Source of all values: a machine-learned model estimating the named method's output, not calculations or measurements. Some random noise has been added.

We report the ML-estimated HSE06 neutral-pair binding energy (positive when the pair is more stable than its separate neutral parts) for one Sb atom in place of a host O atom with the Sb-on-O substitution as its nearest neighbour in zircon, ZrSiO4 as 1.51 eV.
When the Nb_i defect and an extra Au atom between lattice sites on neighbouring sites in CaF2 (Fm-3m) is treated with ML-estimated HSE06, the pair binding strength (energy by which the neutral pair lies below its separate neutral constituents) is 2.97 eV.
The association energy (energy released on pairing, with all species neutral) obtained with ML-estimated HSE06 for the first-neighbour pair formed by Pd substituting for Si and one Mn atom in an interstitial position in 3C-SiC is 3.2 eV.
What does ML-estimated HSE06 give for the pair binding energy (neutral charge states, negative if unbound) of the 1NN complex of Te at a site normally held by O with an extra Na atom between lattice sites in La2O3 (P-3m1)? 0.2 eV.
In the ML-estimated HSE06 description of a defect pair in ZnTe with a single Pd interstitial next to P occupying one Te site, the complex binding energy (sum of the two neutral formation energies minus that of the neutral pair) is 1.54 eV.
Q: What is the ML-estimated HSE06 defect binding energy (pair and separate parts all uncharged, positive means bound) for the first-neighbour pair formed by a single N adatom and the Si_Se substitutional defect in monolayer WSe2? A: 2.9 eV.
For reference, the ML-estimated HSE06 pairwise binding energy for the Sb monovacancy and substitutional N on the Sb site on neighbouring sites in zinc-blende GaSb (remark: all defects neutral) is 0.25 eV.
Question: For a pair of adjacent defects in bixbyite Sc2O3 comprising the Au interstitial and substitutional Y on the Sc site, what is the neutral complex binding energy in ML-estimated HSE06? Answer: 0.82 eV.
For the V_In defect paired with one Nb atom in place of a host In atom at nearest-neighbour distance in In2O3 (remark: all defects neutral), the ML-estimated HSE06 defect-defect binding energy is 4.1 eV.
The ML-estimated HSE06 value of the neutral complex binding energy for interstitial H paired with a single B interstitial at nearest-neighbour distance in tetragonal SrTiO3 is 0.74 eV.
For a system consisting of a pair of adjacent defects in In0.5Ga0.5As, with In and Ga in alternate (001) planes (the real alloy is mostly random) comprising substitutional Bi on the As site and Ca occupying one Ga site, the ML-estimated HSE06 neutral-pair binding energy is about 0.6 eV.
